Machine-learning estimates (not simulated directly).

* CsCl-type HoHg(111)/rhombohedral MoS2(0001) stack: ML-r²SCAN+rVV10 with HSE06 band edges (remark: this method failed a lab check; 4f levels left out) n-type Schottky barrier height 0.5 eV